LiRaPo$_2$ (I4/mcm) by ML-r2SCAN meta-GGA => formation energy with spin-orbit coupling -1.22 eV/atom
Sc$_4$Pt$_{15}$Sn intermetallic (P4/mmm) by ML-r2SCAN meta-GGA => reflectance (450 nm) 62.0 %
K$_2$MnTe$_2$S$_6$ (P2$_1$/c) by ML-r²SCAN+rVV10 => distance to the next valence band of its spin 0.007 eV
β-ZrNCl by ML-r²SCAN and r²SCAN+rVV10 => ionic permittivity 8.3
gadolinium molybdenum oxide (Gd$_2$Mo$_3$O$_{12}$) (Pbcn) by ML-r2SCAN meta-GGA => Debye temperature of the mean phonon frequency 690 K
MnAl$_3$Cr$_2$Ga$_6$C$_9$ (P3m1) by ML-r2SCAN meta-GGA => transverse sound speed 4.28 km/s
cesium thulium zinc selenide (CsTmZnSe$_3$) (Cmcm), temp. 300 K by ML-r²SCAN+rVV10 => four phonon percent of heat carrying phonons scattering 12.2
ordered Ba$_{1.5}$Ca$_{1.5}$PuAl$_2$O$_9$ (P$\bar{1}$) by ML-r2SCAN meta-GGA => distance to the next valence band of its spin 0.094 eV
tin bismuth selenide (Sn$_3$BiSe$_2$) (P$\bar{3}$m1) by ML-r²SCAN+rVV10 => bulk over shear modulus 2.12
Ca$_2$GaSbSe$_5$ (Cmc2$_1$) by ML-r²SCAN+rVV10 => highest longitudinal phonon frequency at gamma 295 cm-1
ordered Cs$_{0.75}$Na$_{0.25}$CrBrO$_3$ (P2/c) by ML-r2SCAN meta-GGA => r2SCAN gap without the coupling 1.96 eV
ordered AgGa$_{0.5}$Al$_{0.5}$Se$_2$ (I$\bar{4}$), temp. 300 K by ML-r2SCAN meta-GGA => median free path (heat carriers) 5.5 nm